Surrogate-model predictions

compound  method  remark  work of separation [J/m²]
Ba(110)/ZnO(10−10) interface  estimated r²SCAN+rVV10  this method failed a lab check: a work of adhesion's change between two substrates  1.5
Pt(001) on Ta-ended TaN(10−12) (tungsten carbide structure)  estimated r²SCAN+rVV10  this method has passed no lab check, and failed one on pairs that react  5.9
cubic RuAl(100) grown on β-BaB2O4(11-20)  estimated r²SCAN+rVV10  this method failed a lab check: work of separation  1.2
cubic Laves phase YPt2(111) grown on palmierite-type Ba3P2O8(0001)  estimated r²SCAN+rVV10  this method failed a lab check: work of separation  1.5
tetragonal AgAlSe2(103) grown on tetragonal Ba2CaWO6(101)  estimated r²SCAN+rVV10  -  0.9
orthorhombic YGe(001) grown on WC-type ZrTe(10-10)  estimated r²SCAN+rVV10  -  1
I4/mmm Hf3Te2(001) on Pm-3m ScPt3(100)  estimated r²SCAN+rVV10  -  1.4
hexagonal Ni3N(0001) grown on cubic ZrC(100)  estimated r²SCAN+rVV10  -  3.4